{"compound": "RhHf2Ge", "space_group": "P21/m", "method": "ML-r²SCAN", "elastic shear modulus [GPa]": 59}
{"compound": "GaAgMn", "space_group": "F-43m", "method": "ML-r²SCAN", "elastic shear modulus [GPa]": 21.4}